Estimates for ideal, clean interfaces

{"formula": "Pnnm CuSe2(010) on Pm-3m NdB6(111)", "xc": "surrogate r2SCAN+rVV10", "separation work [J m-2]": 1.05}
{"formula": "P41212 SiO2(001) on F-43m BAs(100)", "xc": "surrogate r2SCAN+rVV10", "separation work [J m-2]": 2.29}
{"formula": "I4/mmm TiAl3(001) on Pnma CaZrO3(100)", "xc": "surrogate r2SCAN+rVV10", "remark": "this method failed a lab check: work of separation", "separation work [J m-2]": 1.75}
{"formula": "Fm-3m SrF₂ (110)/Fm-3m K₂PtCl₆ (110) interface", "xc": "surrogate r2SCAN+rVV10", "separation work [J m-2]": 0.2}